Estimated by a model fitted to DFT

According to surrogate r2SCAN+rVV10, a film of cubic Mo₃Ge(100) on tetragonal K₂UO₄(001) (remark: this method failed a lab check: work of separation) has a work of separation of 1.18 J/m².
At the surrogate r2SCAN+rVV10 level, P-3m1 Sb2Te(0001) on Fd-3m SrPd2(110) shows a work of separation of 1.73 J/m².
According to surrogate r2SCAN+rVV10, Ru(0001)/orthorhombic perovskite-structured SrHfO₃(001) (remark: this method failed a lab check: a work of adhesion's change between two substrates) has a work of separation of 1.61 J/m².
According to surrogate r2SCAN+rVV10, Ag(111)/ζ-Fe2N-structured Mo₂C(111) (remark: this method has passed no lab check, and failed one on pairs that react) has a work of separation of 2.33 J/m².
At the surrogate r2SCAN+rVV10 level, a film of cubic Cu₃VSe₄(100) on cubic GaAs(100) shows a work of separation of 1.02 J/m².
According to surrogate r2SCAN+rVV10, a film of cubic HoMg(100) on tetragonal La₂O₂Te(101) (remark: this method failed a lab check: work of separation) has a work of separation of 1.33 J/m².
According to surrogate r2SCAN+rVV10, Pm-3m TmAu(100) on C2/m Sr2Ru3O10(10-1) has a work of separation of 5.17 J/m².
At the surrogate r2SCAN+rVV10 level, a film of orthorhombic Si₂N₂O(010) on rhombohedral ZnGeO₃(0001) shows a work of separation of 2.16 J/m².
According to surrogate r2SCAN+rVV10, Pm-3m ThRh3(110) on Ama2 Sr2SnS4(100) (remark: this method failed a lab check: work of separation) has a work of separation of 1.84 J/m².
At the surrogate r2SCAN+rVV10 level, P63/mmc Zn(0001) on R3m Sb2TeSe2(0001) (remark: this method failed a lab check: work of separation) shows a work of separation of 0.4 J/m².
At the surrogate r2SCAN+rVV10 level, a film of tetragonal Pt₂Si(112) on cubic CoAl₂O₄(110) (remark: this method failed a lab check: work of separation) shows a work of separation of 1.47 J/m².
According to surrogate r2SCAN+rVV10, P63/m Nb3Se4(10-10) on I41md TaP(001) has a work of separation of 2.87 J/m².